ML estimates (not calculations):

According to ML-r²SCAN+rVV10, a (102) slab of BeIn2GeP4 (space group #121) has an ionization energy of 5.5 eV.
According to ML-r2SCAN, amorphous Co68Hf32 (remark: a learned potential made the glass) has a density of 11.6 g/cm³.
According to ML-r²SCAN+rVV10, CaY2Te2Se2 (space group #10) (T = 300 K) has an isotopically pure lattice thermal conductivity of 5 W/(m K).
At the ML-r2SCAN level, La2(SeO4)3 (lanthanum selenate) (space group #167) shows a formation energy of -1.7 eV/atom.
At the ML-r2SCAN level, K6Ta2As6NO17 (space group #1) shows a predicted band gap of 1.7 eV.
At the ML-r2SCAN level, amorphous Sn54C31Zn15 oxide (remark: a learned potential made the glass) shows a static dielectric constant of 12.
According to ML-HSE06, KLi2PuAgSe2S2 (space group #1) has a predicted band gap of 1.0 eV.
According to ML-r²SCAN+rVV10, Na (110) on a Mo-terminated CuAl2-structured Mo2B (001) substrate (remark: this method failed a lab check) has a work of separation of 1.5 J/m².
At the ML-r2SCAN level, Ti2W2PtC3 (space group #194) shows a formation energy of -0.6 eV/atom.
At the ML-r²SCAN+rVV10 with HSE06 band edges level, single-layer MoSe2 on an Ag (110) electrode (remark: this method failed a lab check) shows an electron barrier of 0.4 eV.
At the ML-r²SCAN+rVV10 level, amorphous In42Zn41Sn17 oxide (remark: a learned potential made the glass) shows a Young's modulus of 107 GPa.
At the ML-r²SCAN+rVV10 with HSE06 band edges level, single-layer SnS on a 1T-TaS2 electrode (remark: this method failed a lab check) shows an electron barrier of 1.8 eV.
According to ML-r²SCAN+rVV10, single-layer phosphorene on a RhTe2 electrode has a unrelaxed work of separation of 0.3 J/m².
According to ML-r²SCAN+U and HSE06, LiFeP2O7 (space group P21) has a static dielectric constant of 8.
According to ML-r²SCAN+rVV10 with HSE06 band edges, Ba3Nb2O8 (0001) on AlNbO4 (001) has a valence offset (film less substrate) of 0.6 eV.
According to ML-r2SCAN, Hf on AlAs(110) has an interface energy of 0.0 J/m².
According to ML-HSE06, RbP2S4 (space group #2) has a predicted band gap of 3.1 eV.
According to ML-HSE06, Mn3Mo2O8(SeO3) (space group #66) has an electronic permittivity of 3.9.
At the ML-r2SCAN level, amorphous Si62Ca27Y11 oxynitride with 47% N (remark: a learned potential made the glass) shows a static dielectric constant of 11.
According to ML-r2SCAN, MgTc2Al4 (space group #62) has a plasma frequency of 2.8 eV.
At the ML-r²SCAN+U level, Gd6CuNi2O12 (space group #139) shows a shear modulus of 69 GPa.
At the ML-HSE06 level, F on S's site in Cu2HgIn2S5 (space group Cm) (remark: further charges may be stable) shows a transition level above valence band (+1/0) of 0.7 eV.
At the ML-r²SCAN with HSE06 band edges level, Li on Zn's site in Sr2ZnS3 (space group Pnma) (remark: further charges may be stable) shows a transition level above valence band (0/-1) of 0.5 eV.
According to ML-HSE06, ordered Na0.75Li0.25Br (space group #65) has a predicted band gap of 5.7 eV.
According to ML-r2SCAN, a (10-10) slab of Tl2Se (thallium(I) selenide) (space group #164) has a surface energy of 0.2 J/m2.
At the ML-r2SCAN level, V3CS2 (space group #194) shows a predicted band gap of 0.0 eV.
According to ML-r2SCAN, C dissolved in Ru at 500 K has a free energy of segregation to grain boundaries of -1.1 eV.
At the ML-HSE06 level, Ra2MnS3 (space group Pnma) shows an electronic permittivity of 4.8.
At the ML-r²SCAN with HSE06 band edges level, ScP on O-terminated diamond(001) (remark: this method failed a lab check) shows an electron barrier of 3.5 eV.
According to ML-HSE06, a (11-1) slab of CuSnF6·4H2O (space group #14) (from the bulk band edges) has an ionization energy of 8.7 eV.
At the ML-r²SCAN+rVV10 level, a pair of Al_In and In_Al antisite defects in ordered In0.5Al0.5P (space group #115) (charge: 0) shows an energy to exchange two nearby atoms of -0.1 eV.
At the ML-r2SCAN level, a (010) slab of ZnBeGeTiN4 (space group #7) shows an ionization energy of 5.4 eV.